compound & symmetry & method & formation energy [eV per atom] \\
\hline
Be$_{10}$Al$_3$Ge$_3$B$_8$ & I4/mmm & ML-r2SCAN & 0.04 \\
Na3V3Cr6S16 & P2/m & ML-r2SCAN+rVV10 & -1.15 \\